Machine-learning estimates, not calculations

Q: What does surrogate HSE06 give for the Fe_i defect paired with a single Al vacancy at nearest-neighbour distance in alpha-Al2O3?
A: The binding energy in the neutral charge state is 9.39 eV.

Q: What does surrogate HSE06 give for O on Hf's site next to interstitial O in monoclinic HfO2?
A: The binding energy (positive if they attract) (Fermi level at mid-gap) is 1.71 eV.

Q: What does surrogate HSE06 give for substitutional boron on the aluminum sublattice next to manganese in place of one aluminum atom in wurtzite AlN (P63mc)?
A: The defect-pair binding energy for B_Al(0) + Mn_Al(+1) → B_Al–Mn_Al(+1) is 0.33 eV.

Q: What does ML-predicted HSE06 give for a complex of Te replacing a N atom and a Zr atom occupying a Si site in beta-Si3N4 (P63/m)?
A: The binding energy (positive if they attract) (Te_N(-1) + Zr_Si(0) → Te_N–Zr_Si(-1)) is 1.93 eV.

Task: estimate the estimated HSE06 result for a complex of Na at an interstitial site and a single Cu interstitial at nearest-neighbour separation in bulk 2H-WS2.
Answer: binding energy (positive if they attract) (Cu_i(+1) + Na_i(+1) → Cu_i–Na_i(+2)) -0.29 eV

Task: estimate the ML-estimated HSE06 result for Li at an interstitial site and the F-on-O substitution on neighbouring sites in alpha-quartz GeO2 (P3121).
Answer: binding energy (positive if they attract) (F_O(+1) + Li_i(+1) → F_O–Li_i(+2)) -0.62 eV

Task: estimate the ML-estimated HSE06 result for an interstitial Ni atom immediately neighbouring an extra Cu atom between lattice sites in silicon.
Answer: binding energy (Fermi level at the conduction band's bottom) 0.18 eV

Q: What does estimated HSE06 give for the Te_O-V_Sn complex in rutile SnO2?
A: The binding energy of the neutral pair is 4.99 eV.

Task: estimate the ML-HSE06 result for the Be_C-Sb_C pair in 4H-SiC.
Answer: stabilization energy of the pair in Be_C(+1) + Sb_C(+1) → Be_C–Sb_C(+2) 1.21 eV

Q: What does surrogate HSE06 give for B on the In site next to a Zn_In substitution in zinc-blende InP (F-43m)?
A: The binding energy (positive if they attract) (between neutral defects) is -0.05 eV.

Q: What does ML-HSE06 give for Mo on S's site next to Mo on S's site in 2H-MoS2 (P63/mmc)?
A: The binding energy for E_F pinned at the valence band's top is 0.19 eV.

Task: estimate the estimated HSE06 result for the 1NN complex of W at a site normally held by B with Ge at a site normally held by B in c-BN.
Answer: defect-pair binding energy for Ge_B(+1) + W_B(+3) → Ge_B–W_B(+4) -2.14 eV

Q: What does ML-predicted HSE06 give for the S_O-Fe_i pair in low quartz (SiO2)?
A: The pair binding energy at total charge -1 is 0.58 eV.

Q: What does surrogate HSE06 give for a nearest-neighbor pair of a C_i interstitial and a F atom occupying an O site in zircon, ZrSiO4?
A: The pair binding energy at total charge 0 is 1.38 eV.

Task: estimate the ML-estimated HSE06 result for the Se_N substitutional defect directly beside Ta at a site normally held by Ga in wurtzite GaN (P63mc).
Answer: binding energy (positive if they attract) (between neutral defects) 0.42 eV

Task: estimate the surrogate HSE06 result for Cl in place of one As atom paired with a Mg atom occupying a Ga site in In0.5Ga0.5As, with In and Ga in alternate (001) planes (the real alloy is mostly random).
Answer: pair binding energy (Cl_As(+2) + Mg_Ga(-1) → Cl_As–Mg_Ga(+1)) 1.14 eV